## interface between FePt and Si (111), with interfacial S
ML-r²SCAN with HSE06 band edges results
remark: this method failed a lab check
electron barrier: 0.53 eV

## Sr2RhO3F in P4/nmm, at 300 K
ML-r2SCAN meta-GGA results
isotopically pure lattice thermal conductivity: 2.91 W/(m K)

## Sr4Ca9Mg3O16 in Cmm2, temperature: 300
ML-r2SCAN meta-GGA results
mean lattice thermal conductivity with one isotope of each element at 300 K by the Boltzmann equation in r2SCAN: 4.6 W/(m K)

## TaB2 on AlN(000-1)
ML-r²SCAN with HSE06 band edges results
remark: this method failed a lab check
electron barrier: 2.46 eV